Estimates, from a fitted model

// Sr$_5$MgZn$_2$Si$_2$O$_{12}$: ML-estimated elastic constant C13 is 54 GPa